# Predictions of a model fitted to DFT (not simulated directly)

1. amorphous Si22Te52Se26: ML-r2SCAN+rVV10 (remark: a learned potential made the glass) material density 4.4 g/cc
2. La2O3-SiO2-ZrO2 glass (molar ratio 57.5:33.1:9.4): ML-r2SCAN+rVV10 (remark: a learned potential made the glass) material density 5.6 g/cc
3. B2O3-MgO glass (molar ratio 57.5:42.5): ML-r2SCAN+rVV10 (remark: a learned potential made the glass) material density 2.3 g/cc
4. La2O3-doped SiO2 glass (11.7 mol% La2O3): ML-r2SCAN+rVV10 (remark: a learned potential made the glass) material density 3.2 g/cc
5. SiO2-BaO-GeO2-TiO2 glass (molar ratio 57:18:18:7): ML-r2SCAN+rVV10 (remark: a learned potential made the glass) material density 3.3 g/cc
6. Si47Te28As25 glass: ML-r2SCAN+rVV10 (remark: a learned potential made the glass) material density 4.0 g/cc
7. Ga40S50Si10 glass: ML-r2SCAN+rVV10 (remark: a learned potential made the glass) material density 3.5 g/cc
8. glassy La84Ga16: ML-r2SCAN+rVV10 (remark: a learned potential made the glass) material density 6.1 g/cc
9. SiO2-SrO-Al2O3 glass (molar ratio 57.6:29.4:13): ML-r2SCAN+rVV10 (remark: a learned potential made the glass) material density 3.1 g/cc
10. amorphous In57Sn24Si19 oxide: ML-r2SCAN+rVV10 (remark: a learned potential made the glass) material density 6.0 g/cc
11. TiO2-doped Ga2O3 glass (11.3 mol% TiO2): ML-r2SCAN+rVV10 (remark: a learned potential made the glass) material density 5.2 g/cc
12. amorphous Zr41Hf32Si27 oxynitride with 47% N: ML-r2SCAN+rVV10 (remark: a learned potential made the glass) material density 6.4 g/cc
13. glassy Hf66B34: ML-r²SCAN (remark: a learned potential made the glass) material density 12.6 g/cc
14. Al0.96Si0.04O1.24N0.19 glass: ML-r2SCAN+rVV10 (remark: a learned potential made the glass) material density 3.1 g/cc
15. SiO2-ZnO-B2O3-Ta2O5 glass (molar ratio 54.8:26.2:12.5:6.5): ML-r2SCAN+rVV10 (remark: a learned potential made the glass) material density 3.4 g/cc
16. Al2O3-ZrO2-MgO-HfO2 glass (molar ratio 29:29.7:27.1:14.2): ML-r2SCAN+rVV10 (remark: a learned potential made the glass) material density 4.7 g/cc
17. amorphous Co77Te23 oxide: ML-r2SCAN+rVV10 (remark: a learned potential made the glass) material density 5.5 g/cc
18. SnO2-Ta2O5 glass (molar ratio 81:19): ML-r2SCAN+rVV10 (remark: a learned potential made the glass) material density 7.0 g/cc
19. Al2O3-SiO2-Y2O3 glass (molar ratio 33.8:56.1:10.1): ML-r2SCAN+rVV10 (remark: a learned potential made the glass) material density 3.1 g/cc
20. Hf0.84Lu0.08Zr0.08O0.78N0.78 glass: ML-r2SCAN+rVV10 (remark: a learned potential made the glass) material density 9.7 g/cc
21. Se65Nb35 glass: ML-r2SCAN+rVV10 (remark: a learned potential made the glass) material density 5.2 g/cc
22. amorphous Si68Al19B13 oxynitride with 42% N: ML-r2SCAN+rVV10 (remark: a learned potential made the glass) material density 2.7 g/cc
23. amorphous Al51P26Sn23 oxide: ML-r2SCAN+rVV10 (remark: a learned potential made the glass) material density 3.8 g/cc
24. HfO2-doped ZnO glass (17 mol% HfO2): ML-r2SCAN+rVV10 (remark: a learned potential made the glass) material density 6.5 g/cc